Estimated by a model fitted to DFT

ferroelectric orthorhombic HfO2, Na–Co complex (Na_Hf–Co_i); estimated HSE; binding energy (positive if they attract) (Na_Hf(-3) + Co_i(+1) → Na_Hf–Co_i(-2)) 1.24 eV
4H-SiC, Cl–Li complex (Cl_C–Li_i); surrogate HSE (remark: shallow levels aren't counted); transition level below conduction band (+2/+1) 0.84 eV
hexagonal GeO2, Sn–Fe complex (Sn_Ge–Fe_i); ML-estimated HSE; binding energy (positive if they attract) (Sn_Ge(0) + Fe_i(+1) → Sn_Ge–Fe_i(+1)) 0.07 eV
MgO in Fm-3m, Cl on O's site next to Zr on Mg's site; ML-predicted HSE; binding energy (positive if they attract) (Cl_O(+1) + Zr_Mg(0) + e⁻ → Cl_O–Zr_Mg(0)) 0.56 eV